# Approximate values from a learned model for real and hypothetical materials (not first-principles results)

ML-GW (G₀W₀@r2SCAN) run on Pt₂GeO₆ (C2/m) finished: predicted minimum direct band gap with spin-orbit coupling = 3.7 eV
ML-r2SCAN+rVV10 run on CsK2Pu3Cl18 (P63mc) finished: modulus of elasticity = 15 GPa
ML-r2SCAN run on La2IrO2 (I4/mmm) finished: elastic modulus c13 = 61 GPa
ML-r2SCAN+rVV10 run on CaTa3Bi4 (P2/c) finished: ρ_0 × λ = 31 ×10⁻¹⁶ Ω m²
ML-r2SCAN+rVV10 run on ZnLiRbTe₂ (I4̄m2) finished: predicted band gap with SOC = 1.8 eV
ML-r2SCAN run on In₂CuPdY₂ (P6̄m2) finished: hyperbolic bandwidth = 0.00 eV
ML-r2SCAN run on VAg₃F₁₂ (P1̄), (110)-oriented surface, from the bulk band edges finished: electron affinity = 8.0 eV
ML-r2SCAN+rVV10 shifted to the HSE06 gap run on SmPr₂Ge₂O₇ (C2/c) finished: direct absorption coefficient at 589 nm = 0 per μm